Surrogate-model predictions

{"compound": "wurtzite BeO", "system": "Na on Be's site next to Y on Be's site", "method": "ML-predicted HSE06", "complex binding energy for total charge +1 [eV]": 0.61}
{"compound": "sphalerite ZnTe", "system": "C on the Zn sublattice and a single Li interstitial on neighbouring sites", "method": "surrogate HSE06", "binding energy (Fermi level at mid-gap) [eV]": 0.42}
{"compound": "monoclinic HfO2", "system": "single Fe atom replacing Hf in the first coordination shell of one N atom in place of a host O atom", "method": "ML-HSE06", "binding energy (attraction positive) for Fe_Hf(0) + N_O(+4) → Fe_Hf–N_O(+4) [eV]": 1.66}
{"compound": "alpha-GaN", "system": "Y replacing a Ga atom beside F on the N site", "method": "ML-estimated HSE06", "remark": "shallow levels aren't counted", "transition level above valence band (+2/0) [eV]": 2.54}
{"compound": "monoclinic Ga2O3", "system": "Mo at a site normally held by Ga in the first coordination shell of the O vacancy", "method": "ML-HSE06", "binding energy of the pair in charge state 0 [eV]": 0.4}
{"compound": "orthorhombic Si2N2O", "system": "Ga on the O sublattice next to Y occupying one Si site", "method": "ML-HSE06", "remark": "shallow levels aren't counted", "transition level for -1/-2 relative to the VBM [eV]": 4.39}
{"compound": "hexagonal La2O3", "system": "C_La-C_La complex", "method": "ML-HSE06", "reaction energy gain for C_La(+1) + C_La(+2) → C_La–C_La(+3) [eV]": 1.28}
{"compound": "bixbyite In2O3", "system": "complex of yttrium in place of one indium atom and an indium vacancy", "method": "ML-HSE06", "remark": "shallow levels aren't counted", "position of the 0/-3 level above the VBM [eV]": 2.14}
{"compound": "zinc-blende GaAs", "space_group": "F-43m", "system": "substitutional Li on the Ga site and one As atom in an interstitial position on neighbouring sites", "method": "surrogate HSE06", "binding energy evaluated at the conduction band's bottom [eV]": 0.38}
{"compound": "α-quartz SiO2", "system": "Ca replacing a Si atom paired with Ga replacing a Si atom", "method": "ML-predicted HSE06", "binding energy associated with Ca_Si(0) + Ga_Si(0) → Ca_Si–Ga_Si(0) [eV]": 1.98}
{"compound": "rutile SnO2", "system": "one C atom in an interstitial position and Mg occupying one Sn site on neighbouring sites", "method": "estimated HSE06", "energy released by the reaction Mg_Sn(-2) + C_i(+2) → Mg_Sn–C_i(0) [eV]": 2.99}
{"compound": "SiC", "system": "P on interstitial sites carrying total charge +1, 3C", "method": "estimated r2SCAN", "migration energy [eV]": 1.98}
{"compound": "HfZrO4", "space_group": "Pc", "system": "1NN complex of the Ga-on-Zr substitution with the H_i defect, an ordered alloy", "method": "ML-predicted HSE06", "binding energy of the pair in charge state -2 [eV]": 0.16}
{"compound": "m-ZrO2", "system": "Nb on Zr's site next to Sb on Zr's site", "method": "ML-predicted HSE06", "fixed-charge binding energy for Nb_Zr(+1) + Sb_Zr(+1) → Nb_Zr–Sb_Zr(+2) [eV]": -0.05}
{"compound": "wurtzite ZnO", "space_group": "P63mc", "system": "Ag_Zn-Ni_Zn complex", "method": "surrogate HSE06", "remark": "shallow levels aren't counted", "transition level above valence band (+1/0) [eV]": 0.34}
{"compound": "anatase TiO2", "system": "Ca occupying one Ti site directly beside the Ag-on-Ti substitution", "method": "ML-predicted HSE06", "binding energy, neutral complex from neutral partners [eV]": 0.66}